hexagonal Ni3Al3N5 (space group P6_3/mmc, No. 194) was studied in ML-PBEsol, where its modulus of rigidity equals 90 GPa.

the LaAlxY1−xO3 (x = 0.5)–NaTaO3 heterointerface (substrate: SrTiO3(001)) was studied in an ML model of a dielectric-dependent hybrid + spin-orbit coupling (remark: this method failed a lab check), where its conduction band discontinuity ΔEc (positive if higher in NaTaO3) equals -2.7 eV.